Al4MgCaSe4O4 (#44) by ML-r2SCAN+rVV10 and r2SCAN -> strongest infrared line 740 cm-1